Estimated by a model fitted to DFT

Within ML-predicted r2SCAN+rVV10, Fm-3m LaS(100) on P4/mbm YB4(110) is found to have a work of separation of 2.14 J/m².